Machine-learned estimates follow: all values approximate what the named method would give, and none is a calculation or measurement. Some random noise has been added.

The ML-estimated r2SCAN meta-GGA prediction for the interfacial segregation energy of the ScPt3/Ge(100) heterointerface hosting the F interstitial (remark: an idealized interface) is -0.7 eV.
The ML-estimated r2SCAN meta-GGA interface segregation energy for the PtIn2/Si(100) interface with As on the Si sublattice (remark: an idealized interface) is -0.60 eV.
For Ga on a host lattice site at the Pb/Si(111) interface (remark: an idealized interface), the dopant segregation energy at the ML-estimated r2SCAN meta-GGA level of theory is -0.9 eV.
The value we adopt for the ML-estimated r2SCAN meta-GGA segregation energy (final minus initial energy as the dopant leaves the semiconductor interior for the best interface site) of C at an interstitial site at the buried interface of Y2In (relaxed from COD 1539401)-covered Si(111) (remark: an idealized interface) is about -3.65 eV.
In the case of an extra N atom between lattice sites at the SiGe(100) face beneath a layer of CoSi (remark: an idealized interface), the segregation energy (minimum dopant energy over interface sites minus its energy within the semiconductor) from ML-estimated r2SCAN meta-GGA is -1.8 eV.
ML-estimated r2SCAN meta-GGA puts the energy of segregation (dopant at the optimal interface site minus dopant in the semiconductor) for substitutional Bi at the buried interface of Co-covered Ge(110) (remark: an idealized interface) at -1.2 eV.
The ML-estimated r2SCAN meta-GGA prediction for the interfacial segregation energy of interstitial Nb at the interface that Ge(110) forms with Y3Si5 (remark: an idealized interface) is -2.5 eV.
Within ML-estimated r2SCAN meta-GGA, the segregation energy (dopant energy at the best interface site minus that inside the semiconductor) for interstitial F sitting between the Hf5Ge3 (Mn5Si3 type) film and the SiGe(110) surface (remark: an idealized interface) comes to -1.6 eV.
For NbSi2 (CrSi2 type) on SiGe(100) with an interstitial F atom at the interface (remark: an idealized interface), the ML-estimated r2SCAN meta-GGA interfacial segregation energy is -1.3 eV.
This section concerns an extra F atom between lattice sites at the interface of Mo on SiGe(100) (remark: an idealized interface), whose interfacial segregation energy (energy at the preferred interface site, taking the semiconductor interior as zero) in ML-estimated r2SCAN meta-GGA is -1.2 eV.
At the ML-estimated r2SCAN meta-GGA level, the dopant segregation energy (positive if the dopant prefers the semiconductor interior to every interface site) for an interface between NiB and Si(100) containing an interstitial W atom (remark: an idealized interface) is -2.5 eV.
The ML-estimated r2SCAN meta-GGA result for the interface segregation energy of Hf at an interstitial site at the Si(100) face beneath a layer of Zr5Ge3 (remark: an idealized interface) is about -3.5 eV.
Note that the ML-estimated r2SCAN meta-GGA dopant segregation energy (positive if the dopant prefers the semiconductor interior to every interface site) for interstitial Co at an interface site in the Nb6C5/Si(111) stack (remark: an idealized interface) is about -1.9 eV.
For reference, the ML-estimated r2SCAN meta-GGA dopant segregation energy (best interface site relative to the semiconductor interior, negative if the interface is preferred) for the Li interstitial at the interface that Ge(110) forms with Er3Si5 (remark: an idealized interface) is -1.04 eV.
The ML-estimated r2SCAN meta-GGA result for the segregation energy (best interface site versus semiconductor bulk, negative values favour pile-up) of a single Hf interstitial at the interface between GdSi and SiGe(100) (remark: an idealized interface) is about -2.9 eV.
Note on the Se_Ge substitutional defect at an interface site in the Al/Ge(111) stack (remark: an idealized interface): segregation energy (energy change on moving the dopant from inside the semiconductor to its most stable interface site) with ML-estimated r2SCAN meta-GGA is about -2.79 eV.
